Within an ML model of a learned potential, amorphous Se₆₅S₁₆Si₁₂As₇ is found to have a density of 3.41 g/cm^3.
Within an ML model of a learned potential, amorphous MgO/Sc₂O₃-doped SiO₂ (12.3 mol% MgO and 2.6 mol% Sc₂O₃) is found to have a density of 2.30 g/cm^3.
Within an ML model of a learned potential, amorphous S₄₃Si₃₂Sb₁₂Te₁₀Ga₃ is found to have a density of 2.76 g/cm^3.
amorphous As23Sb19Si15Ge43 was studied in an ML model of a learned potential, where its density equals 4.90 g/cm^3.
Within an ML model of a learned potential, amorphous Al₀.₆₇Ge₀.₃₃O₀.₈₉N₀.₅₂ is found to have a density of 3.42 g/cm^3.
amorphous Se₆₅S₁₃Si₁₂Ge₁₀ was studied in an ML model of a learned potential, where its density equals 3.37 g/cm^3.
amorphous As16Si16Te46Se22 was studied in an ML model of a learned potential, where its density equals 4.48 g/cm^3.
Within an ML model of a learned potential, amorphous Si63La22F15 oxynitride with 31% N is found to have a density of 3.76 g/cm^3.
amorphous Se₇₄Ge₂₆ was studied in an ML model of a learned potential, where its density equals 3.88 g/cm^3.
amorphous Si50La33Mn17 oxide was studied in an ML model of a learned potential, where its density equals 3.94 g/cm^3.
amorphous Al17Ga6Te77 was studied in an ML model of a learned potential, where its density equals 5.19 g/cm^3.
amorphous Al₂O₃-Y₂O₃-SiO₂ (molar ratio 57.3:24.5:18.2) was studied in an ML model of a learned potential, where its density equals 3.56 g/cm^3.
amorphous Y₂O₃/Ta₂O₅-doped SiO₂ (9 mol% Y₂O₃ and 3.4 mol% Ta₂O₅) was studied in an ML model of a learned potential, where its density equals 2.94 g/cm^3.
Within an ML model of a learned potential, amorphous Ga94Al6 oxide is found to have a density of 4.21 g/cm^3.
amorphous Sr61As39 oxynitride with 25% N was studied in an ML model of a learned potential, where its density equals 4.33 g/cm^3.
Within an ML model of a learned potential, amorphous Si62Y38 oxynitride with 40% N is found to have a density of 3.81 g/cm^3.